The following values are all machine-learning estimates of the named functional's results, rather than calculations or measurements. Some random noise has been added.

According to ML-r2SCAN+rVV10, the relaxed separation work for the Rh(111)/ZrSiO₄(100) interface with 10.1 C atoms per square nanometre (remark: this method failed a lab check: a work of adhesion's change between two substrates) equals about 0.21 J m-2.
The value we adopt for the ML-r2SCAN interface segregation energy (lowest-energy interface site minus semiconductor bulk site) of a single Pt interstitial where Cd (hcp) meets Si(100) (remark: an idealized interface) is -2.55 eV.
Estimated segregation energy (energy change on moving the dopant from inside the semiconductor to its most stable interface site) for the WGe₂/Si(100) interface with B substituting for Si (remark: an idealized interface) (ML-r2SCAN): -0.3 eV.
The ML-r2SCAN number for the minimum segregation energy (interface minus semiconductor interior, at the most favourable site) of an interstitial Sc atom at the junction of amorphous Sc₀.₆La₀.₄O₁.₅ and Si(100) (remark: an idealized interface; a learned potential made the glass) is -4.74 eV.
In this work, the dopant segregation energy (best interface site relative to the semiconductor interior, negative if the interface is preferred) for one Al atom in an interstitial position placed at the LaRh₃-on-Ge(100) interface (remark: an idealized interface) at the ML-r2SCAN level is about -2.8 eV.
Note that the ML-HSE06 trapping energy (energy released when the neutral cluster binds one more neutral interstitial) for the Zn interstitial trapped by the dopant-decorated vacancy Se3V in Ge is about 2.35 eV.
For the V₃Ge/Ge(110) heterointerface hosting substitutional Si (remark: an idealized interface), ML-r2SCAN gives the segregation energy per dopant atom as -0.36 eV.
